Estimated by a model fitted to DFT

formula & theory & remark & W_sep [J/m²] \\
\hline
P63/mmc Hf(10-10) on Pm-3m HfRu(110) & estimated r2SCAN+rVV10 & - & 4 \\
Fm-3m Au(110) on P63/mmc MgMoN2(0001) & estimated r2SCAN+rVV10 & this method failed a lab check: work of separation & 2.4 \\
P6/mmm VB2(10-12) on Pmmm KAuO2(010) & estimated r2SCAN+rVV10 & this method failed a lab check: work of separation & 2.2 \\
1:2 ordered perovskite Ba₃MgNb₂O₉(101̄2) on a cubic Ge(110) substrate & estimated r2SCAN+rVV10 & - & 1.1 \\
tetragonal Ti₅Si₄(001) on a cubic ZrN(100) substrate & estimated r2SCAN+rVV10 & - & 2.8 \\
CaCu5-type ThIr₅(112̄1) on a face-centered cubic Au(111) substrate & estimated r2SCAN+rVV10 & - & 3 \\
hexagonal BaAgSb(101̄0) on an orthorhombic Sr₂SnS₄(010) substrate & estimated r2SCAN+rVV10 & - & 0.9 \\
Ni(001) deposited on TaC(110) & estimated r2SCAN+rVV10 & this method has passed no lab check, and failed one on pairs that react & 4.8 \\